{"compound": "monoclinic Zn₂NiMoO₆", "space_group": "P2₁/c", "method": "ML-r2SCAN+U", "largest sphere-integrated spin magnetic moment [Bohr magnetons]": 1.7}
{"compound": "trigonal Co₄InTa₃", "space_group": "P312", "method": "ML-r2SCAN", "largest sphere-integrated spin magnetic moment [Bohr magnetons]": 1.4}
{"compound": "normal spinel MnGa₂O₄", "method": "ML-r2SCAN+U", "largest sphere-integrated spin magnetic moment [Bohr magnetons]": 4.1}
{"compound": "NaNiVO4", "space_group": "R-3", "method": "ML-r2SCAN+U", "largest sphere-integrated spin magnetic moment [Bohr magnetons]": 1.7}